Machine-learning estimates, not calculations

estimated HSE06 run on alpha-Al2O3, nearest-neighbour configuration of an interstitial Cu atom and the Ni-on-Al substitution (remark: shallow levels aren't counted) finished: thermodynamic charge transition level (0/-1) from the valence band = 5.94 eV
estimated HSE run on Si (elemental silicon), vanadium interstitial defect complexed with Zn on a lattice site (remark: shallow levels aren't counted) finished: donor level (+1/0) above E_v = 0.44 eV
surrogate HSE06 run on ferroelectric orthorhombic HfO2, complex of a La_Hf substitution and a P_Hf substitution finished: defect-pair binding energy for La_Hf(-1) + P_Hf(-1) → La_Hf–P_Hf(-2) = 0.28 eV
ML-predicted HSE06 run on cubic Y2O3 (Ia-3), Cl_O substitution paired with Ti replacing an Y atom finished: E_B (neutral) = 1.27 eV
ML-estimated HSE06 run on α-quartz SiO2, Ba on Si's site next to interstitial Fe (remark: shallow levels aren't counted) finished: transition level above valence band (+1/0) = 2.54 eV
ML-predicted HSE06 run on c-BAs, Si_B substitution beside oxygen on the arsenic site finished: charge-conserving binding energy for O_As(0) + Si_B(+1) → O_As–Si_B(+1) = 0.89 eV
estimated r2SCAN run on CdTe (F-43m), mobile interstitial C, q = +2, zinc-blende finished: activation energy for migration = 0.8 eV
estimated HSE06 run on HfZrO4 (Pc), Be in place of one Zr atom paired with Ti substituting for Zr, an ordered alloy (remark: shallow levels aren't counted) finished: transition level for +3/+2 relative to the VBM = 0.35 eV